Crystal & Symmetry & System & Functional & Remark & Result \\
\hline
FrRbAt2O6 & Pm & S on O's site & ML-r2SCAN with HSE06 band edges & further charges may be stable & transition level above valence band (+1/0) 1.32 eV \\
W3MoSe8 & P-6m2 & - & ML-r2SCAN & - & electronic permittivity by r2SCAN 12.1 \\
non-crystalline Nb0.54Fe0.34P0.12 & - & - & ML-r2SCAN & a learned potential made the glass; the modulus is about 15% above a fully relaxed glass's & Young's modulus 140 GPa \\
Cu3SnS4 & P-43m & - & ML-r2SCAN & without LO-TO splitting & highest zone-center phonon 333 cm⁻¹ \\
Al0.62Nb0.28La0.1O1.78 glass & - & - & ML-r2SCAN & a learned potential made the glass & static dielectric constant 14.3 \\
tetragonal InPtRhRuSc7Ta & P-4m2 & - & ML-r2SCAN & - & shear modulus 42.4 GPa \\
Ru(0001) on TaSi2(10−11) (C40 structure) & - & - & ML-r2SCAN+rVV10 & this method failed a lab check & work of separation 4.55 J/m² \\
tetragonal AsBiS4 & P-421m & (001) facet, from the bulk band edges & ML-r2SCAN+rVV10 & - & ionization energy 6.33 eV \\